Machine-learning estimates, not calculations

zinc-blende cadmium telluride (space group F-43m, no. 216), aluminum incorporated on the cadmium sublattice neighboring bromine incorporated on the tellurium sublattice; ML-predicted HSE (remark: shallow levels aren't counted); (2+/0) thermodynamic transition level above the valence band edge 1.41 eV
yttrium(III) oxide (space group Ia-3, no. 206), interstitial hafnium (Hf_i) diffusion, bixbyite, 4+ charge state; surrogate r²SCAN; migration barrier 2.11 eV
tetragonal stannous oxide, hydrogen interstitial neighboring a vanadium interstitial; estimated HSE; association energy (> 0 is attractive) for (H_i–vanadium_i)^{••••} formed from H_i^{•} + vanadium_i^{•••} -0.43 eV
B4 zinc(II) oxide, rhenium incorporated on the zinc sublattice neighboring an iron interstitial; ML-predicted HSE; association energy (> 0 is attractive) for (Re_Zn–Fe_i)^{•••} formed from Re_Zn^{••} + Fe_i^{•} -0.7 eV
zinc-blende gallium antimonide (space group F-43m, no. 216), silicon incorporated on the antimony sublattice neighboring a potassium interstitial; ML-HSE; association energy (> 0 is attractive) for p-type limit, EF = Ev 0.28 eV
rutile titania, sulfur incorporated on the oxygen sublattice neighboring a nitrogen interstitial; surrogate HSE; association energy (> 0 is attractive) for (S_O–N_i)^{•••} formed from S_O^{••} + N_i^{•} 0.68 eV
HZO (space group Pc, no. 7), germanium incorporated on the hafnium sublattice neighboring a zirconium-site vacancy, ordered alloy structure; ML-HSE (remark: shallow levels aren't counted); (-/2-) thermodynamic transition level above the valence band edge 1.8 eV
w-aluminum nitride, potassium incorporated on the aluminum sublattice neighboring silicon incorporated on the nitrogen sublattice; surrogate HSE; association energy (> 0 is attractive) for (K_Al–Si_N)′′′ formed from K_Al′′ + Si_N′ -0.82 eV
silicon (space group Fd-3m, no. 227), interstitial iron (Fe_i) diffusion, diamond-cubic, 2+ charge state; ML-estimated HSE; migration barrier 0.79 eV
β-silicon carbide, boron incorporated on the carbon sublattice neighboring beryllium incorporated on the silicon sublattice; estimated HSE; association energy (> 0 is attractive) for EF = Ev + Eg/2 1.13 eV
2H-molybdenum(IV) sulfide, calcium incorporated on the molybdenum sublattice neighboring a manganese interstitial; surrogate HSE; association energy (> 0 is attractive) for neutral pair from neutral constituents 3.42 eV
hexagonal lanthanum(III) oxide, silicon incorporated on the lanthanum sublattice neighboring titanium incorporated on the lanthanum sublattice; surrogate HSE (remark: shallow levels aren't counted); (+/0) thermodynamic transition level above the valence band edge 4.27 eV